- PdAgBi$_6$ in R-3, no. 148: ML-r2SCAN+rVV10 SOC-corrected formation energy 0.07 eV per atom
- Fe$_2$Co(SO$_4$)$_2$(TeO$_3$)$_2$ in P-1, no. 2: ML-r2SCAN+U shifted to the HSE06 gap Abbe number 20.3
- La$_3$Nb$_4$Si$_4$ in Immm, no. 71: ML-DFT-r2SCAN interband part of Im ε(ω) at a photon energy of 1 eV 28.7
- Fe$_6$PAs in R-3, no. 148: ML-DFT-r2SCAN μ$_{0M}$ 1.793 T